Learned estimates of DFT results for known or invented materials (not calculations):

La4IrAsS2 [P2/m] by ML-r²SCAN+rVV10 => intraband plasma frequency 2.45 eV